compound & theory & remark & static k value \\
\hline
amorphous Hf62Sr26Co12 oxide & ML-r²SCAN & a learned potential made the glass & 16.5 \\
amorphous Al89Y11 oxide & ML-r²SCAN & a learned potential made the glass & 9.6 \\
amorphous Ge27Se41S32 & ML-r²SCAN & a learned potential made the glass & 6.58 \\
non-crystalline Ta$_{0.79}$Al$_{0.21}$O$_{2.29}$ & ML-r²SCAN & a learned potential made the glass & 15.2 \\
non-crystalline Bi$_{0.51}$Si$_{0.26}$Te$_{0.23}$ & ML-r²SCAN & a learned potential made the glass & 28.7 \\
amorphous La61Fe39 oxide & ML-r²SCAN & a learned potential made the glass & 21.8 \\
amorphous Si54Al25Ca21 oxynitride with 39% N & ML-r²SCAN & a learned potential made the glass & 8.9 \\
non-crystalline Si$_{0.79}$Ti$_{0.15}$Al$_{0.06}$O$_{1.97}$ & ML-r²SCAN & a learned potential made the glass & 4.80 \\
amorphous Nb51Ti24Zr16Si9 oxide & ML-r²SCAN & a learned potential made the glass & 21.8 \\
non-crystalline Sn$_{0.53}$Ga$_{0.21}$Mg$_{0.16}$Zn$_{0.1}$O$_{1.635}$ & ML-r²SCAN & a learned potential made the glass & 13.6 \\
non-crystalline boron germanium oxynitride (Ge/(B+Ge) = 0.4, N/(N+O) = 0.39) & ML-r²SCAN & a learned potential made the glass & 5.69 \\
non-crystalline hafnium lanthanum oxynitride (La/(Hf+La) = 0.27, N/(N+O) = 0.69) & ML-r²SCAN & a learned potential made the glass & 25.8 \\
non-crystalline Sr$_{0.53}$Bi$_{0.47}$O$_{1.235}$ & ML-r²SCAN & a learned potential made the glass & 15.6 \\
amorphous Fe49Mo40W11 oxide & ML-r²SCAN & a learned potential made the glass & 12.4 \\
non-crystalline Ta$_{0.82}$Al$_{0.18}$O$_{2.32}$ & ML-r²SCAN & a learned potential made the glass & 15.7 \\
non-crystalline strontium silicon oxynitride (Si/(Sr+Si) = 0.39, N/(N+O) = 0.21) & ML-r²SCAN & a learned potential made the glass & 11.9 \\